Estimates, from a fitted model

For each compound: ML-estimated static dielectric constant; ML-estimated heat of formation [eV per atom]
hexagonal SbAlO3 (P63cm, no. 185) is 8.8 -2.44
monoclinic NdZn4B3O10 (Cm, no. 8) is 9.9 -2.48
Yb0.94Eu0.06F3 is 10.5 -4.20
Li2MgGeO4 is 6.6 -2.50
Li4(OH)3Cl (P21/m) is 4.99 -1.75
Y2BeSe4 is 12.6 -1.78
Mn7Ag3BiO15 is 16.9 -1.62
CaSm6Ta2O15 is 23.6 -3.63